Estimates, from a fitted model

Columns: ML-estimated cell parameter c [Å]; ML-estimated isotropic shear modulus [GPa]; ML-estimated thermal conductivity [W/(cm K)]; ML-estimated modulus of compression [GPa]
Na9CrW6O24 (R-3c) is 12.83 27 0.0172 54
Ca₃BPO₃ (P6₃/mmc) is 13.14 45 0.0422 67
Ni₅Sr (P6/mmm) is 3.942 56 0.361 118
Br₁.₇₇Cl₂.₂₃K₂Pd (P4/mmm) is 4.120 7.9 0.0112 14.0
In₅ZnH₆N₈ (P3₁21) is 8.96 38 0.059 77
Cs₀.₂₅Al₀.₇₅O₁.₈₇ (I4/mmm) is 10.47 43 0.0378 77
Co₂Al₉Tb (P6/mmm) is 4.973 74 0.410 100
Sr₀.₅Ca₀.₅CuO₂ (P4/mmm) is 4.262 69 0.0480 103
MgRb₂O₂ (I4/mmm) is 9.32 19 0.0171 44.4
WRb₃Cl₆ (P-31c) is 13.53 6.8 0.0081 16.7
AuAl₃Nd (I4mm) is 10.81 51 0.346 92
GaTaP (P4/nmm) is 10.04 90 0.136 161
KO₂Rh (R-3m) is 18.26 64 0.076 129
Zr₀.₃Hf₀.₇Mn₆Si₄ (R-3m) is 11.06 110 0.0396 161
ZnBiPO (P4/nmm) is 12.32 24 0.061 58
La0.43Y0.57Cu2 (P6/mmm) is 5.19 20 0.216 72
Sr₀.₁₆Ca₀.₈₄WO₄ (I4₁/a) is 12.48 36 0.0302 78
MnCa₃N₃ (P6₃/m) is 5.53 48 0.0366 94
AlCe₂YO₆ (R3) is 9.87 70 0.0320 149
Y₀.₆Ho₀.₄VO₄ (I4₁/amd) is 6.32 52 0.074 132
P5Sb6 (P63/mcm) is 10.54 26 0.083 38.2
NiNdAs (P-62m) is 7.09 44 0.075 100
YGe2Au2 (I4/mmm) is 10.68 28 0.214 104
Pb₉I₂O₈F₁₆ (R-3) is 10.21 15 0.0053 37.7